Estimates, from a fitted model

# ML-estimated static dielectric constant; ML-estimated band-gap energy [eV]
orthorhombic GaCsO2 (Pna21, #33) | 10, 4.90
Al5Cs3P2S14 | 7.7, 3.61
BaGaCoO4 | 12, 2.16
Li0.75K0.25NO3 | 5.7, 4.23
CoTeSO6 | 9, 3.75
Ba2Cu(BrO)2 | 9, 2.02
Al2Ge2O5 | 11, 3.72
hexagonal CaYbO3 (P63cm, #185) | 16, 3.93